Approximate values from a learned model for materials that may not exist.

ML-r2SCAN meta-GGA gives Fe1 Hf5 Ir4 [P4/mmm] a reflectivity at 650 nm of 51.2 %.
ML-r2SCAN meta-GGA gives Fe3 Ni2 Pt1 [P2/m] a reflectivity at 650 nm of 61.7 %.
ML-r2SCAN meta-GGA gives Ni1 W5 Zn1 [Cm] a reflectivity at 650 nm of 57.9 %.
ML-r2SCAN meta-GGA gives As1 P1 U1 [P2/m] a reflectivity at 650 nm of 50.9 %.
ML-r2SCAN meta-GGA predicts that Ba2 Si6 Y1 [P6/mmm] has a reflectivity at 650 nm of 67.2 %.
ML-r2SCAN meta-GGA predicts that Au7 Mn1 [Fm$\bar{3}$m] has a reflectivity at 650 nm of 75.0 %.
ML-r2SCAN meta-GGA predicts that Al9 Ir3 Zr2 [Cmcm] has a reflectivity at 650 nm of 53.4 %.
ML-r2SCAN meta-GGA predicts that Pd1 Ti5 [Cmmm] has a reflectivity at 650 nm of 58.0 %.